Surrogate-model predictions

surrogate r2SCAN+rVV10 run on Pm-3m TlCl(110) on F-43m NbRuSb(110) finished: work of separation = 1.1 J/m^2